Surrogate-model predictions

Within ML-estimated r2SCAN+rVV10, an Ag(100)/MgTe(10-10) junction (remark: this method failed a lab check: work of separation) is found to have a work of separation of 0.87 J m⁻².

P-3m1 TiSe2(0001) on P-3m1 PtSe2(0001) was studied in ML-estimated r2SCAN+rVV10, where its work of separation equals 0.32 J m⁻².